Ga10Si14Se76 glass by ML-r2SCAN+D3 (remark: a learned potential made the glass) → energy of formation per atom -0.3 eV per atom